Crystal	Space group	Theory	Average electron effective mass [mₑ]
Mg15OsSi16O48	Cm, No. 8	ML-DFT (r2SCAN)	0.9
Ca2TaRuO6	R-3, No. 148	ML-DFT (r2SCAN)	1.8
Tl5SnBiTe5S4	Pmmn	ML-r2SCAN+rVV10	0.3
Mn3CuSi2Pt2O14	P-1, No. 2	ML-r2SCAN, without spin-orbit coupling, over all directions	5
PbCuSbSe3	P21/m, No. 11	ML-r2SCAN+rVV10	0.3
Li5H8F2O2	C2, No. 5	ML-r2SCAN+rVV10	1.2
CaY2BiO6	R3, No. 146	ML-DFT (r2SCAN)	5
Hg2ZnCl6	P-42m, No. 111	ML-r2SCAN+rVV10	0.4